At the ML-r2SCAN meta-GGA level, Mn10Ge8Mo4Pd11 in R-3 shows an E_form (SOC) of -0.29 eV/atom.
According to ML-r2SCAN meta-GGA, a neutral Co vacancy in CoAs in P63/mmc (Co-rich) has a change in total magnetic moment of -0.01 Bohr magnetons.
According to ML-r2SCAN+rVV10, SbP3Se6 in No. 4 has an atomic volume of 26.6 A^3/atom.
According to ML-r2SCAN+U shifted to the HSE06 gap, MgCd2NpO6 in No. 14 has an optical birefringence at 589 nm of 0.042.
At the ML-r2SCAN meta-GGA level, TaNb9Ni3Pd3Ru2 in No. 123 shows an intensity reflection coefficient at 650 nm of 64.4 %.
At the ML-r2SCAN meta-GGA level, K2ErF5 in No. 62 shows a glass limit of κ_lat of 0.791 W/m-K.
At the ML-r2SCAN meta-GGA level, Hf3Zr3Bi2Mo3Au in C2 shows an ε″ (interband, 0.75 eV) of 40.7.
According to ML-r2SCAN meta-GGA, Hf2Rh6B in Fm-3m has a −Re(ε)/Im(ε) at a wavelength of 633 nm of 0.00.
According to ML-r2SCAN meta-GGA, AuLiSb in Pnma has a vibrational free energy at 1000 K of -464 meV per atom.
At the ML-r2SCAN meta-GGA level, Ga2Ag4Ru9Au9 in No. 155 shows an ε″ (interband, 0.75 eV) of 69.
At the ML-r2SCAN meta-GGA level, V12Au3Al in No. 47 shows a bandgap calculated with spin–orbit coupling (SOC) of 0.00 eV.
At the ML-r2SCAN+rVV10 shifted to the HSE06 gap level, C26H26Np2O3Se in No. 1 shows a photon energy at which the direct absorption coefficient reaches 10 μm⁻¹ of 3.88 eV.
According to ML-r2SCAN meta-GGA, Zr4TaTiGe2 in No. 164 has an ε″ (interband, 5 eV) of 10.2.
At the ML-r2SCAN meta-GGA level, Ba2ZnTaO6 in Fm-3m shows an ε″ (interband, 0.75 eV) of 6.0.
According to ML-r2SCAN+rVV10 shifted to the HSE06 gap, InLiNpBr6 in No. 163 has an estimated absorption onset energy minus bandgap of 0.157 eV.
At the ML-r2SCAN meta-GGA level, TaV2C in No. 139 shows an average imaginary part of the interband relative permittivity (800–2500 nm) of 37.4.